Surrogate-model predictions

crystal	theory	remark	work of separation [J/m²]
P6/mmm VB2(10-11) on P-3m1 CaMg2N2(10-11)	surrogate r2SCAN+rVV10	this method failed a lab check: work of separation	1.1
MoP₂(010) on a hexagonal MoTe₂(0001) substrate	surrogate r2SCAN+rVV10	this method failed a lab check: work of separation	0.4
Ta₅B₆(010) on a LaZn₅(11-21) substrate	surrogate r2SCAN+rVV10	-	3.5
Zr(0001)–MgCO₃(10−14) interface	surrogate r2SCAN+rVV10	this method failed a lab check: a work of adhesion's change between two substrates	0.9